Properties predicted by machine learning for possibly hypothetical materials (not calculations).

ML-DFT-HSE06 run on lithium silver vanadium oxide LiAg2VO4 (P2_1/c), (010) slab, from the bulk band edges finished: valence band maximum below the vacuum level = 6.66 eV
ML-DFT-r2SCAN run on SbHCl (P4/nmm), (103) slab, from the bulk band edges finished: valence band maximum below the vacuum level = 5.25 eV
ML-DFT-HSE06 run on PbRhIO6 (P312), (2-1-12) slab, from the bulk band edges finished: valence band maximum below the vacuum level = 6.63 eV
ML-DFT-r2SCAN run on magnesium manganese oxide MgMnO2 (R-3m), (10-14) slab, from the bulk band edges finished: valence band maximum below the vacuum level = 3.88 eV
ML-DFT-r2SCAN run on GeSb3O6 (P2_1), (001) slab, from the bulk band edges finished: valence band maximum below the vacuum level = 5.31 eV
ML-DFT-r2SCAN run on sodium erbium selenide NaErSe2 (R-3m), (10-14) slab, from the bulk band edges (remark: 4f levels left out) finished: valence band maximum below the vacuum level = 5.24 eV
ML-DFT-HSE06 run on BaTeO3 (Pnma), (001) slab, from the bulk band edges finished: valence band maximum below the vacuum level = 5.71 eV
ML-DFT-HSE06 run on strontium calcium manganese sulfide SrCaMnS3 (Cmcm), (010) slab, from the bulk band edges finished: valence band maximum below the vacuum level = 4.72 eV
ML-DFT-r2SCAN run on PdBiO(AsO4) (C2/m), (11-1) slab, from the bulk band edges finished: valence band maximum below the vacuum level = 4.97 eV
ML-DFT-HSE06 run on lanthanum copper sulfide LaCu3S3 (R-3), (0001) slab, from the bulk band edges finished: valence band maximum below the vacuum level = 5.53 eV
ML-DFT-r2SCAN run on CdZnGeSe4 (I-4), (103) slab, from the bulk band edges finished: valence band maximum below the vacuum level = 6.29 eV
ML-DFT-r2SCAN run on NaIn(SeO3)2 (Pnma), (001) slab, from the bulk band edges finished: valence band maximum below the vacuum level = 6.67 eV
ML-r2SCAN+rVV10 run on LiZrNiAl (F-43m), (111) surface, from the bulk band edges finished: valence band maximum below the vacuum level = 3.34 eV
ML-r2SCAN+rVV10 run on PtPSe3 (C2/m), (131) slab, from the bulk band edges finished: valence band maximum below the vacuum level = 5.54 eV
ML-DFT-HSE06 run on Mg6Sb2PN (Fm-3m), (100) slab, from the bulk band edges finished: valence band maximum below the vacuum level = 4.52 eV
ML-DFT-r2SCAN run on Ba2LaO3F (I4mm), (100) slab, from the bulk band edges finished: valence band maximum below the vacuum level = 3.54 eV